ML estimates for possibly hypothetical materials:

* (010) Mn<sub>2</sub>W<sub>3</sub>N<sub>5</sub> surface [Fmm2]: ML-r2SCAN meta-GGA surface energy 2.40 J/m2
* BaZnVF7 [P21/c]: ML-r2SCAN+U bulk modulus 64 GPa